These notes report only estimates from a machine-learned model of what the named methods would give, not calculations or measurements. Some random noise has been added.

Going by ML-r2SCAN, the bulk-to-interface transfer energy (dopant energy at the best interface site minus that in the semiconductor) for the Pd_i defect at an interface site in the TaPd3/Ge(001) stack (remark: an idealized interface) should be -1.1 eV.
Checked the ML-r2SCAN interfacial segregation energy for substitutional Sb on the Si site in the interfacial region of Sn/Si(001) (remark: an idealized interface) and got -0.82 eV.
This section concerns a single Li interstitial at the junction of LaZn (relaxed from COD 9008827) and SiGe(110) (remark: an idealized interface), whose best-site segregation energy (interface minus semiconductor interior) in ML-r2SCAN is about -0.6 eV.
With exchange and correlation described by ML-r2SCAN, the segregation energy (final minus initial energy as the dopant leaves the semiconductor interior for the best interface site) for an extra Pt atom between lattice sites at the interface that Si(001) forms with amorphous In0.9P0.1O1.6 (remark: an idealized interface; a learned potential made the glass) is -1.4 eV.
For the C interstitial where LaGe meets Si(110) (remark: an idealized interface), the segregation energy at the ML-r2SCAN level of theory is -2.3 eV.
For the H interstitial at the Si(001) face beneath a layer of amorphous Y0.8Al0.2O1.5 (remark: an idealized interface; a learned potential made the glass), we find the ML-r2SCAN segregation energy to be -0.7 eV.
Note on the amorphous Al2O3/Si3Ge(001) heterointerface hosting a single Ni interstitial (remark: an idealized interface; a learned potential made the glass): interface segregation energy with ML-r2SCAN is -1.0 eV.
The ML-r2SCAN result for the solute segregation energy (energy with the dopant at its preferred interface site less that with it in the semiconductor) of the Pd3B (relaxed from COD 1511295)/Si(001) interface with the Al-on-Si substitution (remark: an idealized interface) is -1.9 eV.
Question: For interstitial Zn at the Ge(110) face beneath a layer of TaGe2 (remark: an idealized interface), what is the interfacial segregation energy (energy at the preferred interface site, taking the semiconductor interior as zero) in ML-r2SCAN? Answer: -1.79 eV.
ML-r2SCAN predicts the interfacial segregation energy (energy at the preferred interface site, taking the semiconductor interior as zero) for the Co interstitial at the Pt2Ge/Ge(001) interface (remark: an idealized interface) to be -1.92 eV.
[ML-r2SCAN] The dopant segregation energy (best interface site relative to the semiconductor interior, negative if the interface is preferred) for Zr at an interstitial site at the buried interface of HfGe-covered Si(001) (remark: an idealized interface) is -3.87 eV.
Property: interface segregation energy (referenced to the dopant inside the semiconductor, negative if the best interface site attracts it); system: substitutional Ga at the interface of Si(001) with an overlayer of Ni3Sn4 (remark: an idealized interface); ML-r2SCAN value: about -1.21 eV.
Result for the Zr interstitial at the junction of La3In and Si(001) (remark: an idealized interface), ML-r2SCAN level, segregation energy per atom (most stable interface position minus a position inside the semiconductor): -1.87 eV.
For a system consisting of Bi at a site normally held by Si at the buried interface of GdSi-covered Si(110) (remark: an idealized interface), the ML-r2SCAN bulk-to-interface transfer energy (dopant energy at the best interface site minus that in the semiconductor) is about -1.93 eV.
